# Values estimated by a neural network for real and hypothetical materials (not simulated directly)

[ML-r2SCAN] Ca3PdGa3Ge2 [P-62m]: heat of formation = -0.7 eV atom⁻¹
[ML-r2SCAN] CrRuIrSi [F-43m, #216]: heat of formation = -0.4 eV atom⁻¹